Estimated by a model fitted to DFT

According to surrogate r2SCAN+rVV10, a P-42<sub>1</sub>c Pd<sub>4</sub>S (110)/P4/mmm MnPt (001) junction has an ideal work of separation of 3.8 J/m^2.